Surrogate-model predictions

formula & method & remark & result \\
\hline
P-3m1 PtSe2(0001) on I41md TaAs(101) & ML-r2SCAN+rVV10 & - & ideal work of separation (W$_{sep}$) 0.92 J/m^2 \\
C2/c Ta$_{2}$O$_{5}$ (111) on Cmc2$_{1}$ Si$_{2}$N$_{2}$O (110) & ML-r2SCAN+rVV10 & - & ideal work of separation (W$_{sep}$) 2.09 J/m^2 \\
Pm$\bar{3}$m PrMg (100) on P$\bar{3}$m1 Sm$_{2}$O$_{2}$S (0001) & ML-r2SCAN+rVV10 & this method failed a lab check: work of separation & ideal work of separation (W$_{sep}$) 1.92 J/m^2 \\
Li (110) on rutile-structured SiO$_{2}$ (110) & ML-r2SCAN+rVV10 & this method failed a lab check: a work of adhesion's change between two substrates & separation work 1.58 J/m^2 \\